compound	symmetry	method	remark	result
Pb₃Sc₄O₁₂	Pmm2	ML-r²SCAN shifted to the HSE06 gap	-	predicted blueshift of the absorption onset from the bandgap 0.416 eV
Ta₂AlC/6H-SiC(0001̄) stack	-	ML-r²SCAN with HSE06 band edges	this method failed a lab check	barrier height Φ_Bp 2.53 eV